These calculated values have been blurred a little, so none is exact.

Next is Cl on O's site next to a vacancy of Zn in wurtzite ZnO (P63mc), where approximate r2SCAN puts the (1+/0) charge transition level above the VBM at -0.6 eV.
The approximate HSE06 functional places the (1+/0) charge transition level above the VBM for a pair made of Lu substituting for Hf and the Li interstitial in monoclinic hafnium dioxide (P21/c, #14) at about -0.04 eV.
For reference, the approximate r2SCAN (1−/3−) charge transition level above the VBM for a pair made of B on a lattice site and N on a lattice site in germanium is about 0.3 eV.
Q: What is the approximate PBE0 (0/2−) charge transition level above the VBM for a pair made of the H interstitial and the H interstitial in zircon-type hafnium orthosilicate? A: about 5.78 eV.
Approximate HSE06 | a Hf-site vacancy in ordered Hf0.5Zr0.5O2 (Pc, #7, chemically ordered alloy) (remark: the host may rearrange around v_Hf(-1); v_Hf can rearrange into a lower defect) | (1−/2−) charge transition level above the VBM | about 1.35 eV
If approximate PBE0 is used for Ti on Zr's site next to Y on Zr's site in monoclinic ZrO2 (P21/c), the resulting (1−/2−) charge transition level above the VBM is 4.35 eV.
Based on approximate HSE06, the (1−/2−) charge transition level above the VBM for In on Ga's site next to a vacancy of Ga in β-Ga2O3 (C2/m) (remark: In_Ga–v_Ga can rearrange into a lower defect) is estimated at 2.0 eV.
Entry for a Hf-site vacancy in ordered Hf0.5Zr0.5O2 (Pc, #7, chemically ordered alloy) (remark: v_Hf(0) can rearrange into a lower defect; the host may rearrange around v_Hf(0); the host may rearrange around v_Hf(-1); v_Hf can rearrange into a lower defect): approximate PBE0 (0/1−) charge transition level above the VBM = 1.8 eV.
Entry for Si on Hf's site next to Sr on Hf's site in monoclinic HfO2 (P21/c) (remark: the host may rearrange around Si_Hf–Sr_Hf(0)): approximate HSE06 (0/2−) charge transition level above the VBM = 1.09 eV.
